Machine-learning estimates, not calculations

Task: estimate the ML-predicted r2SCAN+rVV10 result for a cubic yttrium dihydride (110)/cubic strontium fluoride (110) stack (remark: this method failed a lab check: work of separation).
Answer: work of separation 0.8 J/m²

Task: estimate the ML-predicted r2SCAN+rVV10 result for the interface between bismuth(0001) and Mg-terminated aluminium diboride-structured magnesium diboride (0001) (remark: this method has passed no lab check, and failed one on pairs that react).
Answer: work of separation 1 J/m²